Estimated by a model fitted to DFT

crystal  method  remark  work of separation [J/m²]
Li (110) covered by YNi2 (100)  surrogate r2SCAN+rVV10  -  1.78
NdScO3 (100) covered by Nb (110)  surrogate r2SCAN+rVV10  this method failed a lab check: work of separation  2.22
MgO (100) covered by KBr (100)  surrogate r2SCAN+rVV10  -  0.27
P6322 Ni3N(0001) on Fm-3m Co2FeAl(110)  surrogate r2SCAN+rVV10  -  4.37
CuGaSe2 (101) covered by CrO2 (101)  surrogate r2SCAN+rVV10  this method failed a lab check: work of separation  0.9
BaPdS2 (010) covered by Co2Si (100)  surrogate r2SCAN+rVV10  this method failed a lab check: work of separation  2.03
Co2Si (001) covered by Al (111)  surrogate r2SCAN+rVV10  -  3.68
AuZn (100) covered by Zn (0001)  surrogate r2SCAN+rVV10  -  1.82
Pm-3m PrHg(100) on I-4 ZnAl2Te4(100)  surrogate r2SCAN+rVV10  this method failed a lab check: work of separation  1.71
MgO (100) covered by SnF3 (100)  surrogate r2SCAN+rVV10  -  0.47
ScCl3 (0001) covered by Ni2In3 (10-10)  surrogate r2SCAN+rVV10  this method failed a lab check: work of separation  0.3
Cu (100) covered by SrPd5 (10-10)  surrogate r2SCAN+rVV10  -  3.35
Mg3Nb6O11 (0001) covered by Y2C (0001)  surrogate r2SCAN+rVV10  this method failed a lab check: work of separation  1.12
Cmcm V2B3(111) on Im-3m Li(110)  surrogate r2SCAN+rVV10  -  2.26
W5Si3 (100) covered by MoP2 (010)  surrogate r2SCAN+rVV10  -  2.14
monoclinic MoO2 (10-1) covered by Ni (111)  surrogate r2SCAN+rVV10  -  1.79